K2MoO4 (Pnma) by ML-r²SCAN -> m*h,∥c 10.4 m0
YScAl4WO14 (Cm) by ML-r²SCAN -> m*h,∥c 4.5 m0
Na5HoMo4O16 (I41/a, tetragonal) by ML-r²SCAN -> m*h,∥c 14.0 m0
Na2MnSnS4 (C2) by ML-r2SCAN+rVV10 -> m*h,∥c 4.7 m0
Zr3CdTeSe12 (P-3m1) by ML-r2SCAN+rVV10 -> m*h,∥c 1.51 m0
NaCaAsO4 (Pnma) by ML-r2SCAN+U -> m*h,∥c 8.5 m0
TlYS2 (R-3m, rhombohedral) by ML-r2SCAN+rVV10 -> m*h,∥c 0.187 m0
Ba2ScAlS5 (Cmc21, orthorhombic) by ML-r2SCAN+rVV10 -> m*h,∥c 2.67 m0